# Machine-learning estimates for real and hypothetical materials (not simulated directly)

interface of NaTa0.25Sb0.75O3 with SrTiO3, pseudomorphic on NaNbO3(001) | an ML model of a dielectric-dependent hybrid with spin–orbit coupling (remark: this method failed a lab check) | ΔEc (SrTiO3 relative to NaTa0.25Sb0.75O3) 0.0 eV
interface of K0.5Ag0.5NbO3 with BaZrO3, pseudomorphic on LaScO3(001) | an ML model of a dielectric-dependent hybrid with spin–orbit coupling (remark: this method failed a lab check) | ΔEc (BaZrO3 relative to K0.5Ag0.5NbO3) 1.9 eV
interface of Sr0.5Ca0.5SnO3 with AgTa0.5Nb0.5O3, pseudomorphic on LaAl0.75Sc0.25O3(001) | an ML model of a dielectric-dependent hybrid with spin–orbit coupling (remark: this method failed a lab check) | ΔEc (AgTa0.5Nb0.5O3 relative to Sr0.5Ca0.5SnO3) -1.0 eV
BiAlO3/KTaO3 on YAl0.5Sc0.5O3(001) | an ML model of a dielectric-dependent hybrid with spin–orbit coupling (remark: this method failed a lab check) | ΔEc (KTaO3 relative to BiAlO3) 0.2 eV
interface of La0.5Bi0.5AlO3 with PbSnO3, pseudomorphic on AgNbO3(001) | an ML model of a dielectric-dependent hybrid with spin–orbit coupling (remark: this method failed a lab check) | ΔEc (PbSnO3 relative to La0.5Bi0.5AlO3) -0.6 eV
interface of PbSnO3 with KTa0.5Nb0.5O3, pseudomorphic on SrTiO3(001) | an ML model of a dielectric-dependent hybrid with spin–orbit coupling (remark: this method failed a lab check) | ΔEc (KTa0.5Nb0.5O3 relative to PbSnO3) -0.5 eV
Sr0.5Pb0.5Sn0.5Ti0.5O3/K0.5Ag0.5Ta0.5Nb0.5O3 on SrTiO3(001) | an ML model of a dielectric-dependent hybrid with spin–orbit coupling (remark: this method failed a lab check) | ΔEc (K0.5Ag0.5Ta0.5Nb0.5O3 relative to Sr0.5Pb0.5Sn0.5Ti0.5O3) -1.3 eV
interface of SrSnO3 with AgNb0.25Sb0.75O3, pseudomorphic on K0.5Ag0.5Nb0.75Sb0.25O3(001) | an ML model of a dielectric-dependent hybrid with spin–orbit coupling (remark: this method failed a lab check) | ΔEc (AgNb0.25Sb0.75O3 relative to SrSnO3) -1.4 eV
interface of KNbO3 with BiScO3, pseudomorphic on SrSnO3(001) | an ML model of a dielectric-dependent hybrid with spin–orbit coupling (remark: this method failed a lab check) | ΔEc (BiScO3 relative to KNbO3) 1.2 eV
interface of Ba0.5Ca0.5Sn0.5Ti0.5O3 with PbTi0.25Ge0.75O3, pseudomorphic on SrTiO3(001) | an ML model of a dielectric-dependent hybrid with spin–orbit coupling (remark: this method failed a lab check) | ΔEc (PbTi0.25Ge0.75O3 relative to Ba0.5Ca0.5Sn0.5Ti0.5O3) -1.2 eV
interface of PbZrO3 with PbSnO3, pseudomorphic on Ba0.5Pb0.5TiO3(001) | an ML model of a dielectric-dependent hybrid with spin–orbit coupling (remark: this method failed a lab check) | ΔEc (PbSnO3 relative to PbZrO3) -0.5 eV
interface of β-Al0.75Ga1.25O3 with β-Al1.5Ga0.5O3, pseudomorphic on β-In0.25Ga1.75O3(001) | an ML model of a dielectric-dependent hybrid with spin–orbit coupling (remark: this method failed a lab check) | ΔEc (β-Al1.5Ga0.5O3 relative to β-Al0.75Ga1.25O3) 0.6 eV
interface of PbHfO3 with LaAl0.75In0.25O3, pseudomorphic on BaTiO3(001) | an ML model of a dielectric-dependent hybrid with spin–orbit coupling (remark: this method failed a lab check) | ΔEc (LaAl0.75In0.25O3 relative to PbHfO3) 2.3 eV
Ba0.5Sr0.5Hf0.75Ti0.25O3/BiAl0.25Sc0.75O3 on LaGaO3(001) | an ML model of a dielectric-dependent hybrid with spin–orbit coupling (remark: this method failed a lab check) | ΔEc (BiAl0.25Sc0.75O3 relative to Ba0.5Sr0.5Hf0.75Ti0.25O3) -0.1 eV
Ba0.5Pb0.5TiO3/K0.5Ag0.5Ta0.75Sb0.25O3 on CaTiO3(001) | an ML model of a dielectric-dependent hybrid with spin–orbit coupling (remark: this method failed a lab check) | ΔEc (K0.5Ag0.5Ta0.75Sb0.25O3 relative to Ba0.5Pb0.5TiO3) 0.4 eV
interface of CaZr0.25Ti0.75O3 with Y0.5Bi0.5GaO3, pseudomorphic on BaSnO3(001) | an ML model of a dielectric-dependent hybrid with spin–orbit coupling (remark: this method failed a lab check) | ΔEc (Y0.5Bi0.5GaO3 relative to CaZr0.25Ti0.75O3) 1.0 eV
interface of PbTi0.25Ge0.75O3 with KTaO3, pseudomorphic on LaGaO3(001) | an ML model of a dielectric-dependent hybrid with spin–orbit coupling (remark: this method failed a lab check) | ΔEc (KTaO3 relative to PbTi0.25Ge0.75O3) 0.1 eV
interface of Ba0.5Sr0.5Zr0.5Ti0.5O3 with BiAlO3, pseudomorphic on BaTiO3(001) | an ML model of a dielectric-dependent hybrid with spin–orbit coupling (remark: this method failed a lab check) | ΔEc (BiAlO3 relative to Ba0.5Sr0.5Zr0.5Ti0.5O3) -0.8 eV
interface of BiAl0.75Sc0.25O3 with Na0.5Ag0.5TaO3, pseudomorphic on SrTiO3(001) | an ML model of a dielectric-dependent hybrid with spin–orbit coupling (remark: this method failed a lab check) | ΔEc (Na0.5Ag0.5TaO3 relative to BiAl0.75Sc0.25O3) 0.3 eV
interface of β-Al1.25Ga0.75O3 with β-Al0.25In0.25Ga1.5O3, pseudomorphic on β-Al1.25In0.25Ga0.5O3(−201) | an ML model of a dielectric-dependent hybrid with spin–orbit coupling (remark: this method failed a lab check) | ΔEc (β-Al0.25In0.25Ga1.5O3 relative to β-Al1.25Ga0.75O3) -1.0 eV
PbTi0.25Ge0.75O3/NaSbO3 on La0.5Bi0.5AlO3(001) | an ML model of a dielectric-dependent hybrid with spin–orbit coupling (remark: this method failed a lab check) | ΔEc (NaSbO3 relative to PbTi0.25Ge0.75O3) -0.8 eV
interface of SrTiO3 with LaAl0.25Sc0.75O3, pseudomorphic on CaHfO3(001) | an ML model of a dielectric-dependent hybrid with spin–orbit coupling (remark: this method failed a lab check) | ΔEc (LaAl0.25Sc0.75O3 relative to SrTiO3) 2.6 eV
interface of β-Al0.75In0.5Ga0.75O3 with β-Al0.25In0.5Ga1.25O3, pseudomorphic on β-Al1.25Ga0.75O3(010) | an ML model of a dielectric-dependent hybrid with spin–orbit coupling (remark: this method failed a lab check) | ΔEc (β-Al0.25In0.5Ga1.25O3 relative to β-Al0.75In0.5Ga0.75O3) -0.2 eV
β-Al1.25In0.25Ga0.5O3/β-Al0.75In0.5Ga0.75O3 on β-Al0.75In0.5Ga0.75O3(001) | an ML model of a dielectric-dependent hybrid with spin–orbit coupling (remark: this method failed a lab check) | ΔEc (β-Al0.75In0.5Ga0.75O3 relative to β-Al1.25In0.25Ga0.5O3) -0.5 eV